Estimates, from a fitted model

For each compound: ML-estimated forbidden gap [eV]; ML-estimated melting point [K]
Mg3N1.2Bi0.8 is 0.77 1500
Pmc21 BeCN2 is 5.16 1300
R-3m NaYTe2 is 2.31 1600
Ba4Pd3I6O22 is 1.90 1000
Ba3Sn0.2Bi2.8Se8 is 0.88 1300
Cd0.3Mg0.7P2 is 2.06 1200
Cu0.71Zn0.29Cr2S4 is 1.22 1600
Ge0.06Te0.04Pb0.94Se0.96 is 0.23 1300
Sr3Sn2BiSe8 is 1.25 1200
In2AgSe3Cl is 1.71 970
Ba2TaGaO6 is 4.32 2200
PrAg(PTe3)2 is 1.01 990
AsCuGeSe4 is 1.22 750
TbBrO is 5.28 1700
KCeGeS4 is 2.57 1400
Sm2MnCuO6 is 1.24 1800
Hg7.5Sb4I3.6Br2.4 is 1.54 580
LiH4PO5 is 7.50 630
NaDy(WO4)2 is 4.38 1500
Cd2.1Hg0.9B2O6 is 3.00 1300
Sm2Eu3S6 is 1.59 2000
Al0.9Mn0.1GaO3 is 4.92 1900
CsS2Y is 3.89 1900
Na3Ga3Sn7O20 is 3.93 1800
CdHgS2 is 1.60 1300
I-42m AuCd2AlSe4 is 1.48 1200
FeCr(TeO4)2 is 2.00 1300
P4/nbm LaKSe4 is 1.75 1200
Fm-3m Mg2Ge0.15Si0.85 is 0.78 1300
Cs2Cd0.08Hg5.92S7 is 1.61 950
Cs3Ag20Te13 is 0.56 1100
Cs9Mn2Cl13 is 5.39 840